At the ML-r2SCAN shifted to the HSE06 gap level, K3YSc2S6 [C2/m] shows an estimated offset of the absorption onset above the band gap of 0.774 eV. According to ML-r2SCAN shifted to the HSE06 gap, NaPdUCl5 [C2/c] has an estimated offset of the absorption onset above the band gap of 0.070 eV. At the ML-r2SCAN+rVV10 shifted to the HSE06 gap level, ordered Cs1.5Na1.5PoPb3Cl10 [P-1] shows an estimated offset of the absorption onset above the band gap of 0.107 eV. At the ML-r2SCAN shifted to the HSE06 gap level, ordered CdTe0.5Se0.5 [R3m] shows an estimated offset of the absorption onset above the band gap of 0.082 eV. According to ML-r2SCAN shifted to the HSE06 gap, AgMgAlO3 [Cmcm] has an estimated offset of the absorption onset above the band gap of 0.927 eV. According to ML-r2SCAN shifted to the HSE06 gap, Rb6V2O7(O2) [P21] has an estimated offset of the absorption onset above the band gap of 0.099 eV. According to ML-r2SCAN+rVV10 shifted to the HSE06 gap, CsAsS3 [P21] has an estimated offset of the absorption onset above the band gap of 0.141 eV. According to ML-r2SCAN shifted to the HSE06 gap, VLi3Sr2O6 [C2/m] has an estimated offset of the absorption onset above the band gap of 0.158 eV. According to ML-r2SCAN shifted to the HSE06 gap, CsAgZnF4 [P21/m] has an estimated offset of the absorption onset above the band gap of 0.741 eV. According to ML-r2SCAN shifted to the HSE06 gap, Cd2K5F12 [P-1] has an estimated offset of the absorption onset above the band gap of 0.041 eV. At the ML-r2SCAN+U shifted to the HSE06 gap level, Nd2TiFe2NiO8 [P1] (remark: 4f levels left out) shows an estimated offset of the absorption onset above the band gap of 0.155 eV. According to ML-r2SCAN shifted to the HSE06 gap, RbAgTiF6 [P312] has an estimated offset of the absorption onset above the band gap of 0.000 eV. According to ML-r2SCAN shifted to the HSE06 gap + spin-orbit coupling, Sc2TeSCl2 [P3m1] has an estimated offset of the absorption onset above the band gap of 0.592 eV. At the ML-r2SCAN shifted to the HSE06 gap level, BaGa2As2O7 [P21] shows an estimated offset of the absorption onset above the band gap of 0.091 eV. At the ML-r2SCAN+rVV10 shifted to the HSE06 gap level, SiGeB3 [R-3] shows an estimated offset of the absorption onset above the band gap of 0.727 eV. At the ML-r2SCAN+rVV10 shifted to the HSE06 gap level, C4H10N8O6 [P-1] shows an estimated offset of the absorption onset above the band gap of 0.065 eV. According to ML-r2SCAN+U shifted to the HSE06 gap, Rb2SbO(P2O7) [Pnma] has an estimated offset of the absorption onset above the band gap of 0.151 eV. According to ML-r2SCAN+rVV10 shifted to the HSE06 gap, Hf6H3Li2N3O7 [P21] has an estimated offset of the absorption onset above the band gap of 0.321 eV. At the ML-r2SCAN+rVV10 shifted to the HSE06 gap level, GeBr4 [I-43m] shows an estimated offset of the absorption onset above the band gap of 0.119 eV. At the ML-r2SCAN+rVV10 shifted to the HSE06 gap level, La3MgGaTe7 [P63] shows an estimated offset of the absorption onset above the band gap of 0.335 eV. According to ML-r2SCAN shifted to the HSE06 gap, Tl4HfOs4O16 [I41/a] has an estimated offset of the absorption onset above the band gap of 0.201 eV. At the ML-r2SCAN shifted to the HSE06 gap level, CsNbC2Cl7O8 [P-1] shows an estimated offset of the absorption onset above the band gap of 0.067 eV. According to ML-r2SCAN shifted to the HSE06 gap, Li8ZrCrCuO9 [Pnma] has an estimated offset of the absorption onset above the band gap of 0.101 eV. At the ML-r2SCAN shifted to the HSE06 gap + spin-orbit coupling level, Y3InN4 [R-3m] shows an estimated offset of the absorption onset above the band gap of 0.221 eV. At the ML-r2SCAN shifted to the HSE06 gap level, K2Ba6Mn2Ru2O17 [P63/mmc] shows an estimated offset of the absorption onset above the band gap of 0.075 eV. At the ML-r2SCAN+rVV10 shifted to the HSE06 gap level, Rb2BPbSBr2F4 [P-1] shows an estimated offset of the absorption onset above the band gap of 0.129 eV. At the ML-r2SCAN+U shifted to the HSE06 gap level, KRbMnCuO4 [P2/m] shows an estimated offset of the absorption onset above the band gap of 0.130 eV. According to ML-r2SCAN shifted to the HSE06 gap, Rb4PO4(OH) [Pnma] has an estimated offset of the absorption onset above the band gap of 0.800 eV. According to ML-r2SCAN shifted to the HSE06 gap, Ba5Ge6Rh3O23 [C2/m] has an estimated offset of the absorption onset above the band gap of 0.045 eV. At the ML-r2SCAN+U shifted to the HSE06 gap level, Ti4FeI3Cl3O24 [C2] shows an estimated offset of the absorption onset above the band gap of 0.117 eV. At the ML-r2SCAN+rVV10 shifted to the HSE06 gap level, Tl3GdCe2S6 [C2/m] shows an estimated offset of the absorption onset above the band gap of 0.173 eV. At the ML-r2SCAN+U shifted to the HSE06 gap level, NiInPuO6 [P-31c] shows an estimated offset of the absorption onset above the band gap of 0.082 eV.